Output of a DFT surrogate for possibly hypothetical materials:

formula & symmetry & system & method & remark & result \\
\hline
Cs1 Cu2 O2 Tl1 & P-4 & - & ML-DFT-HSE06 & - & static dielectric constant 9 \\
O8 Te1 Zr3 & P1 & (100)-oriented surface & ML-DFT-r2SCAN & - & surface energy 0.8 J/m² \\
CoHfF6 & R-3m & - & ML-r2SCAN+U & - & heat of formation -3.4 eV per atom \\
Ba2 La1 O6 Sb1 & R-3 & $\mathrm{Cl_{i}}$ defect, in the growth that favours it most & ML-r2SCAN with HSE06 band edges & further charges may be stable & formation energy ΔE$_{f}$ with the Fermi level at the center of the bandgap 3.8 eV \\
Mg5 Te4 W1 & R-3m & - & ML-r2SCAN+rVV10 & - & modulus of elasticity in shear 27 GPa \\
Co1 S6 Ti1 W2 & P-62m & (11-21)-oriented surface & ML-DFT-r2SCAN & - & workfunction 4.9 eV \\
AGSe & P-4m2 & - & ML-r2SCAN+rVV10 & - & m$_{e}$* 0.09 m0 \\
Au1 Mo1 O8 S2 & P-1 & - & ML-DFT-r2SCAN & - & m$_{e}$* 5 m0 \\
La2MgO4 & I4/mmm & - & ML-HSE06, on the structure from r2SCAN+U & - & optical permittivity ε$_{opt}$ 4.2 \\
Au1 O6 Sm3 & P-1 & neutral $\mathrm{Vac_{O}}$ defect, O-rich & ML-DFT-r2SCAN & - & energy of formation 2.6 eV \\
Ca20Ge8Se3S & Cmcm & (111) surface & ML-r2SCAN+rVV10 & - & surface energy 0.8 J/m² \\
Ag1 Al4 Hf2 Mg3 Pd3 & P4/mmm & - & ML-DFT-r2SCAN & - & heat of formation -0.5 eV per atom \\
gallium borate & R-3c & (12-32)-oriented surface, from the bulk band edges & ML-DFT-HSE06 & - & ionisation energy 9.5 eV \\
Cs6 Mo1 Ni1 Pd9 & R-3m & - & ML-DFT-r2SCAN & - & predicted band gap E$_{g}$ 0.0 eV \\
hafnium tin carbide & P6$_{3}$/mmc & neutral $\mathrm{Vac_{Hf}}$ defect, Hf-rich & ML-DFT-r2SCAN & - & energy of formation 4.1 eV \\
Hf1 Mg1 N2 & P4/nmm & - & ML-DD-r2SCANH with spin-orbit coupling & - & predicted band gap E$_{g}$ 2.1 eV \\